{"formula": "InPb2Se4", "sg": "#212", "xc": "ML-r2SCAN+rVV10", "predicted bandgap energy [eV]": 0.00}